Task: estimate the ML-r²SCAN result for Sc₂Ga₃As₃O₁₀ (space group Aem2, orthorhombic).
Answer: bulk modulus K 89 GPa

Task: estimate the ML-HSE06 + spin-orbit coupling result for a Cd₀.₉₃₇₅Mg₀.₀₆₂₅S₀.₈₇₅Te₀.₁₂₅/Zn₀.₁₈₇₅Cd₀.₈₁₂₅S₀.₃₇₅Se₀.₆₂₅ heterostructure on a (001) ZnS₀.₁₂₅Te₀.₈₇₅ substrate (remark: this method failed a lab check).
Answer: valence-band offset (first layer minus the second layer) 0.00 eV

Task: estimate the ML-r2SCAN with hybrid band edges, after melting in r2SCAN result for a-HfO₂ on a GaAs substrate (remark: this method failed a lab check).
Answer: conduction-band offset (insulator minus the semiconductor) 2.07 eV

Task: estimate the ML-r²SCAN result for the HfW₂/ZnTe(001) interface.
Answer: γ_int 1.02 J/m2

Q: What does ML-r2SCAN+rVV10 give for glassy 89SnO₂·11MgO (remark: a learned potential made the glass)?
A: The ρ is 6.33 g cm⁻³.

Q: What does ML-r²SCAN give for the (100) surface of Pt2GaHf (space group P4/mmm)?
A: The electron work function is 4.50 eV.

Q: What does ML-r²SCAN give for the TiRu/Ge(110) interface?
A: The γ_int is 1.03 J/m2.

Task: estimate the ML-r²SCAN result for Pd3AlH (space group P4/mbm).
Answer: bulk modulus K 181 GPa

Task: estimate the ML-r²SCAN result for U2Pt2Cd (space group P4/mbm).
Answer: plasma frequency 2.07 eV

Q: What does ML-r²SCAN give for Hg3Ta2O8 (space group C2/c)?
A: The predicted energy gap is 2.53 eV.

Q: What does ML-r2SCAN+rVV10 give for HgCdSnS₄ (space group P2₁2₁2, orthorhombic)?
A: The E_f is -0.48 eV atom⁻¹.

Q: What does ML-r²SCAN give for a (170) slab of CsCuPaSe₃ (space group Cmcm, orthorhombic)?
A: The ionization energy is 3.10 eV.

Task: estimate the ML-r²SCAN result for melt-quenched amorphous Ni₄₄W₃₃Nb₇B₁₆ (remark: a learned potential made the glass; the modulus is about 15% above a fully relaxed glass's).
Answer: tensile modulus 191 GPa

Task: estimate the ML-r2SCAN with HSE06 band edges result for TaSi2 on Ge(111) (remark: this method failed a lab check).
Answer: n-type Schottky barrier height 0.61 eV

Task: estimate the ML-r²SCAN result for the Na impurity in Ta at T = 800 K.
Answer: grain-boundary segregation free energy ΔG_seg -1.00 eV

Task: estimate the ML-r2SCAN+rVV10 result for the (001) surface of IrTcSbTeS2 (space group P21).
Answer: γ_surf 1.05 J/m2

Q: What does ML-r2SCAN with HSE06 band edges give for Sb_{O} in ordered Mg₀.₂₅Cd₀.₇₅O (space group P-43m, cubic) (remark: further charges may be stable)?
A: The (0/-1) level relative to the valence band maximum is 2.02 eV.

Task: estimate the ML-HSE06 on a learned potential's paths result for migration of the Sn interstitial in Sr₂Sn (space group Fm-3m, cubic) (path: the easiest).
Answer: migration barrier 0.87 eV

Task: estimate the ML-r²SCAN result for a (211) slab of Nb₄Ir₇As₆ (space group Im-3m, cubic).
Answer: electron work function 4.51 eV

Q: What does ML-HSE06 + spin-orbit coupling give for AlP0.0625Sb0.9375/GaSb on InAs(110) (remark: this method failed a lab check)?
A: The valence-band offset (first layer minus the second layer) is -0.50 eV.

Q: What does ML-HSE06 give for Si_{Ga} in MgGa₂SiAs₄ (space group I-42m, tetragonal) (remark: further charges may be stable)?
A: The (+1/0) level relative to the valence band maximum is 1.59 eV.

Task: estimate the ML-r²SCAN result for V_{C}⁰ in Ti₂NbC₃ (space group C2/m, monoclinic) (C-rich limit).
Answer: E_form 0.38 eV

Task: estimate the ML-r²SCAN result for copper diphosphide (space group I4₁22, tetragonal) (at T = 300 K).
Answer: monoisotopic lattice thermal conductivity 3.5 W m-1 K-1

Task: estimate the ML-r²SCAN result for ZnInSc (space group C2/m, monoclinic).
Answer: predicted energy gap 0.00 eV